# Approximate values from a learned model

When a TiSb/Si (111) Schottky junction, with interfacial In is calculated with ML-r2SCAN with HSE06 band edges (remark: this method failed a lab check), the electron barrier is 0.38 eV.
We ran ML-r2SCAN with HSE06 band edges on a ReSi/4H-SiC (000-1) Schottky junction (remark: this method failed a lab check) and found that its electron barrier is 1.56 eV.
We ran ML-r2SCAN with HSE06 band edges on LaPd5 on Cd2SeTe(110) (remark: this method failed a lab check) and found that its electron barrier is -0.22 eV.
When a MoRh3/c-BN (110) Schottky junction is calculated with ML-r2SCAN with HSE06 band edges (remark: this method failed a lab check), the electron barrier is 3.09 eV.
We ran ML-r2SCAN with HSE06 band edges on a V3Si/GaN (10-10) Schottky junction (remark: this method failed a lab check) and found that its electron barrier is 0.76 eV.
When NiP on diamond(111) is calculated with ML-r2SCAN with HSE06 band edges (remark: this method failed a lab check), the electron barrier is 4.34 eV.
We ran ML-r2SCAN with HSE06 band edges on a BaSi/diamond (100) Schottky junction (remark: this method failed a lab check) and found that its electron barrier is 4.04 eV.
We ran ML-r2SCAN with HSE06 band edges on a RhBi/ZnO (0001) Schottky junction (remark: this method failed a lab check) and found that its electron barrier is -0.57 eV.
We ran ML-r2SCAN with HSE06 band edges on PdCu on Cd2SeTe(001) (remark: this method failed a lab check) and found that its electron barrier is 0.10 eV.
We ran ML-r2SCAN with HSE06 band edges on a TiPt8/Si (111) Schottky junction, with interfacial Er (remark: this method failed a lab check; 4f levels left out) and found that its electron barrier is 0.59 eV.
When a Sc3RuC4/GaN (0001) Schottky junction is calculated with ML-r2SCAN with HSE06 band edges (remark: this method failed a lab check), the electron barrier is 0.85 eV.
We ran ML-r2SCAN with HSE06 band edges on a MgIn/6H-SiC (0001) Schottky junction (remark: this method failed a lab check) and found that its electron barrier is 1.12 eV.
When ErBi on O-terminated diamond(001) is calculated with ML-r2SCAN with HSE06 band edges (remark: this method failed a lab check; 4f levels left out), the electron barrier is 3.39 eV.
When a Ni2In3/3C-SiC (110) Schottky junction is calculated with ML-r2SCAN with HSE06 band edges (remark: this method failed a lab check), the electron barrier is 0.71 eV.
When an Au2Ga/AlGaN2 (10-10) Schottky junction is calculated with ML-r2SCAN with HSE06 band edges (remark: this method failed a lab check), the electron barrier is 1.83 eV.
We ran ML-r2SCAN with HSE06 band edges on a PdCu3/ZnO (0001) Schottky junction (remark: this method failed a lab check) and found that its electron barrier is 0.45 eV.
We ran ML-r2SCAN with HSE06 band edges on a VNi2/β-Ga2O3 (100) Schottky junction (remark: this method failed a lab check) and found that its electron barrier is 0.29 eV.
We ran ML-r2SCAN with HSE06 band edges on a ScRe2/β-Ga2O3 (100) Schottky junction (remark: this method failed a lab check) and found that its electron barrier is 0.16 eV.
When a VPd2/InAlP2 (001) Schottky junction is calculated with ML-r2SCAN with HSE06 band edges (remark: this method failed a lab check), the electron barrier is 1.12 eV.
When Ni2In on O-terminated diamond(111) is calculated with ML-r2SCAN with HSE06 band edges (remark: this method failed a lab check), the electron barrier is 4.03 eV.
We ran ML-r2SCAN with HSE06 band edges on PdSn on c-BN(001) (remark: this method failed a lab check) and found that its electron barrier is 3.27 eV.
When a TiCr2/ZnO (000-1) Schottky junction is calculated with ML-r2SCAN with HSE06 band edges (remark: this method failed a lab check), the electron barrier is 0.18 eV.
When NiZn on InAlAs2(110) is calculated with ML-r2SCAN with HSE06 band edges (remark: this method failed a lab check), the electron barrier is 0.47 eV.
When a LaPt2/GaN (000-1) Schottky junction is calculated with ML-r2SCAN with HSE06 band edges (remark: this method failed a lab check), the electron barrier is 1.81 eV.
We ran ML-r2SCAN with HSE06 band edges on V2Ga5 on Si(110) (remark: this method failed a lab check) and found that its electron barrier is 0.53 eV.
We ran ML-r2SCAN with HSE06 band edges on a Nb2Se3/InGaAs2 (001) Schottky junction (remark: this method failed a lab check) and found that its electron barrier is 0.07 eV.
When a VPt/AlSb (001) Schottky junction is calculated with ML-r2SCAN with HSE06 band edges (remark: this method failed a lab check), the electron barrier is 1.08 eV.
When a Zr2Ag/AlGaN2 (0001) Schottky junction is calculated with ML-r2SCAN with HSE06 band edges (remark: this method failed a lab check), the electron barrier is 1.49 eV.
When a Ti2AlN/ZnO (0001) Schottky junction is calculated with ML-r2SCAN with HSE06 band edges (remark: this method failed a lab check), the electron barrier is -0.58 eV.
We ran ML-r2SCAN with HSE06 band edges on La2Ni3 on Si(001) (remark: this method failed a lab check) and found that its electron barrier is 0.31 eV.
When a Ta2B/InAlAs2 (001) Schottky junction is calculated with ML-r2SCAN with HSE06 band edges (remark: this method failed a lab check), the electron barrier is 0.58 eV.
When a La2Ni3/O-terminated diamond (100) Schottky junction is calculated with ML-r2SCAN with HSE06 band edges (remark: this method failed a lab check), the electron barrier is 3.86 eV.